Estimates, from a fitted model

The ML-estimated fundamental band gap of PrTeBr is on the order of 2.7 electron volts.
The tabulated ML-estimated bulk modulus of Zr0.5Gd1.5InC is 80 GPa.
If I recall correctly, NaSF$_5$ has an ML-estimated formation energy of -2.08 eV/atom.
For SrGe$_6$N$_8$: ML-estimated band gap ≈ 3.0 electron volts
Ce3AsBr2S5 (space group Cc); ML-estimated band-gap energy; 2.30 eV
Rb2Ni2Cr3O12 is known to have a room-temperature ML-estimated refractive index n of 1.98.
OK so thallium phosphide has an ML-estimated polycrystalline shear modulus of 26.7 GPa.
Assume the ML-estimated band gap E_g of Ba$_{0.4}$Ca$_{0.6}$Se is 4.20 eV.